Calculated results with some random noise added

According to approximate HSE06, Mg on Hf's site next to S on O's site in monoclinic HfO2 (P21/c) has a pair binding energy for a Fermi level at the conduction band's bottom of 0.76 eV.